Estimated by a model fitted to DFT

NbPd3(101) [I4/mmm] with a Pd2B(110) [Pnnm] overlayer | surrogate r2SCAN+rVV10 | work of separation 3.78 J/m²
Ba2BiSbO6(01-12) [R-3] with a MgRh2O4(100) [Fd-3m] overlayer | surrogate r2SCAN+rVV10 | work of separation 1.58 J/m²
LiC(011) [Immm] with a Ru(0001) [P6_3/mmc] overlayer | surrogate r2SCAN+rVV10 (remark: this method failed a lab check: work of separation) | work of separation 2.21 J/m²
Ga(010) on OsB2(210) (ruthenium diboride structure) | surrogate r2SCAN+rVV10 (remark: this method has passed no lab check, and failed one on pairs that react) | work of separation 2.44 J/m²
Ti6Ge5(010) [Ibam] with a ZrB12(100) [Fm-3m] overlayer | surrogate r2SCAN+rVV10 | work of separation 3.21 J/m²
GaSe(0001) [P-6m2] with a CsO(010) [Immm] overlayer | surrogate r2SCAN+rVV10 | work of separation 0.32 J/m²
Th3N4(0001) [R-3m] with a Cr3C(010) [Pnma] overlayer | surrogate r2SCAN+rVV10 (remark: this method failed a lab check: work of separation) | work of separation 3.54 J/m²
Fm-3m Co2MnSi(110) on P21/c Pt5Se4(001) | surrogate r2SCAN+rVV10 | work of separation 2.03 J/m²
C2/c BiVO4(010) on P-3m1 CaCd2P2(0001) | surrogate r2SCAN+rVV10 | work of separation 0.76 J/m²
Fd-3m PrPt2(111) on F-43m ZnS(110) | surrogate r2SCAN+rVV10 (remark: this method failed a lab check: work of separation) | work of separation 1.69 J/m²
MoSi2(001) [I4/mmm] with a Cu15Si4(100) [I-43d] overlayer | surrogate r2SCAN+rVV10 | work of separation 2.81 J/m²
Pm-3m TmTl(100) on I4/m Ba2CaWO6(110) | surrogate r2SCAN+rVV10 (remark: this method failed a lab check: work of separation) | work of separation 2.55 J/m²
P63/mmc V2AlC(0001) on Pm-3m YZn(100) | surrogate r2SCAN+rVV10 | work of separation 3.72 J/m²
YB12(110) [Fm-3m] with a PdSb2(110) [Pa-3] overlayer | surrogate r2SCAN+rVV10 | work of separation 2.16 J/m²
SrZnF4(001) [I4_1/a] with an AlAs(100) [F-43m] overlayer | surrogate r2SCAN+rVV10 | work of separation 1.71 J/m²
BaTe2(100) [I4/mcm] with a Hf2Te(001) [C2/m] overlayer | surrogate r2SCAN+rVV10 (remark: this method failed a lab check: work of separation) | work of separation 1.02 J/m²
ThTe(110) [Pm-3m] with a Mo2B(001) [I4/mcm] overlayer | surrogate r2SCAN+rVV10 | work of separation 2.93 J/m²
Pd(001) on rock salt-type CaO(110) | surrogate r2SCAN+rVV10 (remark: this method failed a lab check: a work of adhesion's change between two substrates) | work of separation 1.7 J/m²
InN(11-20) [P6_3mc] with a Co2FeSi(110) [Fm-3m] overlayer | surrogate r2SCAN+rVV10 (remark: this method failed a lab check: work of separation) | work of separation 2.63 J/m²
ThP(100) [Fm-3m] with an YB6(111) [Pm-3m] overlayer | surrogate r2SCAN+rVV10 | work of separation 1.46 J/m²
TiTc(110) [Pm-3m] with a NiSi2(110) [Fm-3m] overlayer | surrogate r2SCAN+rVV10 | work of separation 4.21 J/m²
Pnma LaInO3(110) on Pbcn MgNb2O6(100) | surrogate r2SCAN+rVV10 | work of separation 1.77 J/m²
Co2MnGe(110) [Fm-3m] with a Nb2Se3(10-1) [P2_1/m] overlayer | surrogate r2SCAN+rVV10 | work of separation 1.39 J/m²
Pb(001) on B-terminated aluminium diboride-type TaB2(0001) | surrogate r2SCAN+rVV10 (remark: this method has passed no lab check, and failed one on pairs that react) | work of separation 1.29 J/m²
NbAs(101) [I4_1md] with a SmRh(110) [Pm-3m] overlayer | surrogate r2SCAN+rVV10 | work of separation 2.84 J/m²
CsAgO(110) [I4/m] with a WC(10-10) [P-6m2] overlayer | surrogate r2SCAN+rVV10 (remark: this method failed a lab check: work of separation) | work of separation 0.71 J/m²
PrMg(110) [Pm-3m] with a NbSi2(10-10) [P6_222] overlayer | surrogate r2SCAN+rVV10 | work of separation 2.68 J/m²
P6/mmm YCo5(10-10) on P42/mnm SnO2(100) | surrogate r2SCAN+rVV10 (remark: this method failed a lab check: work of separation) | work of separation 2.79 J/m²
Fm-3m TaN(100) on P42/mnm TiO2(110) | surrogate r2SCAN+rVV10 (remark: this method failed a lab check: work of separation) | work of separation 1.92 J/m²
Ta4AlC3(0001) [P6_3/mmc] with a ScSe(100) [Fm-3m] overlayer | surrogate r2SCAN+rVV10 | work of separation 2.04 J/m²
Fe(100) [Im-3m] with an YbSi2(11-21) [P6/mmm] overlayer | surrogate r2SCAN+rVV10 | work of separation 4 J/m²
Cu(001) on rock salt-type HfN(110) | surrogate r2SCAN+rVV10 (remark: this method has passed no lab check, and failed one on pairs that react) | work of separation 3.02 J/m²